Zr20Ga5Ir3Rh2 (R3m); ML-r²SCAN; enthalpy of formation -0.58 eV/atom